Estimated by a model fitted to DFT

Within ML-estimated r2SCAN+rVV10, cubic YMg(111) on cubic YZn(100) is found to have a work of separation of 2.4 J/m².
Within ML-estimated r2SCAN+rVV10, cubic Cr(100) on hexagonal NdGa2(0001) is found to have a work of separation of 2.9 J/m².
P6/mmm YCu5(10-10) on I4/mcm Zr2Ni(101) was studied in ML-estimated r2SCAN+rVV10, where its work of separation equals 3.1 J/m².
Within ML-estimated r2SCAN+rVV10, Pm-3m HfRu(110) on C2/m Nb6C5(021) is found to have a work of separation of 4 J/m².
cubic Bi4Si3O12(100) on orthorhombic AlTaO4(010) was studied in ML-estimated r2SCAN+rVV10, where its work of separation equals 1.3 J/m².
tetragonal Ta2Ni(101) on orthorhombic SrCO3(001) was studied in ML-estimated r2SCAN+rVV10 (remark: this method failed a lab check: work of separation), where its work of separation equals 1.4 J/m².
Within ML-estimated r2SCAN+rVV10, orthorhombic RuP2(001) on hexagonal AgCoO2(0001) is found to have a work of separation of 2.2 J/m².
cubic Cu(110) on tetragonal HfH2(112) was studied in ML-estimated r2SCAN+rVV10, where its work of separation equals 2.5 J/m².
orthorhombic ZrGe(001) on trigonal BiPO4(0001) was studied in ML-estimated r2SCAN+rVV10 (remark: this method failed a lab check: work of separation), where its work of separation equals 1.6 J/m².
cubic YAg(110) on orthorhombic VB(010) was studied in ML-estimated r2SCAN+rVV10, where its work of separation equals 3.3 J/m².
Within ML-estimated r2SCAN+rVV10, hexagonal V2AlC(0001) on orthorhombic IrSi(101) is found to have a work of separation of 4.9 J/m².
Within ML-estimated r2SCAN+rVV10, cubic SrTl(111) on tetragonal Ta5Si3(101) is found to have a work of separation of 2.1 J/m².